Predictions of a model fitted to DFT for real and hypothetical materials (not simulated directly).

ML-DFT-r2SCAN gives melt-quenched amorphous Al43.2O40.9N15.9 (remark: a learned potential made the glass) a per-atom formation energy of -2.51 eV atom⁻¹.
ML-r2SCAN+D3 gives melt-quenched amorphous Pb-Te-Sb (26 at.% Te and 15 at.% Sb, balance Pb) (remark: a learned potential made the glass) a per-atom formation energy of -0.37 eV atom⁻¹.
ML-DFT-r2SCAN predicts that melt-quenched amorphous Si25La13.5O44.3N17.2 (remark: a learned potential made the glass) has a per-atom formation energy of -2.66 eV atom⁻¹.
ML-DFT-r2SCAN predicts that melt-quenched amorphous Al43.1O41.6N15.4 (remark: a learned potential made the glass) has a per-atom formation energy of -2.53 eV atom⁻¹.
ML-DFT-r2SCAN predicts that melt-quenched amorphous tantalum silicon oxide (Ta0.51Si0.49O2.255) (remark: a learned potential made the glass) has a per-atom formation energy of -2.93 eV atom⁻¹.
ML-DFT-r2SCAN gives melt-quenched amorphous tantalum germanium aluminum oxide (Ta0.54Ge0.34Al0.12O2.21) (remark: a learned potential made the glass) a per-atom formation energy of -2.69 eV atom⁻¹.
ML-r2SCAN+D3 predicts that melt-quenched amorphous Ge-Se-As (41 at.% Se and 8 at.% As, balance Ge) (remark: a learned potential made the glass) has a per-atom formation energy of -0.06 eV atom⁻¹.
ML-DFT-r2SCAN gives amorphous Si79Y12Al9 oxynitride with 22% N (remark: a learned potential made the glass) a per-atom formation energy of -2.55 eV atom⁻¹.
ML-DFT-r2SCAN gives melt-quenched amorphous Al28La14.4O45.5N12.1 (remark: a learned potential made the glass) a per-atom formation energy of -2.86 eV atom⁻¹.
ML-r2SCAN+D3 gives melt-quenched amorphous S-Se-As-Sb-Si (15 at.% Se, 12 at.% As, 10 at.% Sb and 5 at.% Si, balance S) (remark: a learned potential made the glass) a per-atom formation energy of -0.12 eV atom⁻¹.
ML-DFT-r2SCAN predicts that amorphous Si87Al9Y4 oxynitride with 36% N (remark: a learned potential made the glass) has a per-atom formation energy of -2.19 eV atom⁻¹.
ML-r2SCAN+D3 predicts that melt-quenched amorphous As-Se-Sb-Te-Ge (31 at.% Se, 15 at.% Sb, 12 at.% Te and 11 at.% Ge, balance As) (remark: a learned potential made the glass) has a per-atom formation energy of -0.01 eV atom⁻¹.